Machine-learning estimates, not calculations

R-3m RbSmSe2(0001) on P-3m1 BaMg2Bi2(0001) by ML-predicted r2SCAN+rVV10 -> work of separation 0.26 J/m2
cubic ZnSe(110) with a CuAu-I-type MnPt(110) overlayer by ML-predicted r2SCAN+rVV10 (remark: this method failed a lab check: work of separation) -> work of separation 1.34 J/m2
R-3m As(0001) on I4/mmm VNi3(101) by ML-predicted r2SCAN+rVV10 -> work of separation 3.06 J/m2
cubic PtSn2(110) with a tetragonal Ta2Ni(211) overlayer by ML-predicted r2SCAN+rVV10 -> work of separation 2.99 J/m2
foordite SnNb2O6(100) with a trigonal Sc2C(0001) overlayer by ML-predicted r2SCAN+rVV10 (remark: this method failed a lab check: work of separation) -> work of separation 1.49 J/m2
CsCl-type VTc(110) with a body-centered cubic Na(100) overlayer by ML-predicted r2SCAN+rVV10 -> work of separation 1.25 J/m2
cubic LaPt2(110) with a fcc Cu(110) overlayer by ML-predicted r2SCAN+rVV10 -> work of separation 3.02 J/m2
rhombohedral ZnPtF6(01-12) with a tetragonal Ti5Te4(110) overlayer by ML-predicted r2SCAN+rVV10 (remark: this method failed a lab check: work of separation) -> work of separation 1.03 J/m2
cubic CoSi(100) with a CsCl-type ErMg(110) overlayer by ML-predicted r2SCAN+rVV10 -> work of separation 3.29 J/m2
orthorhombic Sr2Si(001) with an orthorhombic Rh2O3(100) overlayer by ML-predicted r2SCAN+rVV10 -> work of separation 2.58 J/m2
orthorhombic Pd2B(010) with a tetragonal CuAl2(211) overlayer by ML-predicted r2SCAN+rVV10 -> work of separation 2.98 J/m2
Pm-3m ErMg(110) on Fd-3m YRh2(110) by ML-predicted r2SCAN+rVV10 -> work of separation 3.46 J/m2
cubic ZrMo2(100) with a L12 ThRh3(110) overlayer by ML-predicted r2SCAN+rVV10 -> work of separation 5.23 J/m2
tetragonal Na2HgO2(110) with an orthorhombic Pd3B(001) overlayer by ML-predicted r2SCAN+rVV10 (remark: this method failed a lab check: work of separation) -> work of separation 1.28 J/m2
hexagonal Hf(10-11) with a cubic V3Si(111) overlayer by ML-predicted r2SCAN+rVV10 -> work of separation 4.23 J/m2
cubic Pd13Te3(100) with a fcc Cu(100) overlayer by ML-predicted r2SCAN+rVV10 -> work of separation 3.13 J/m2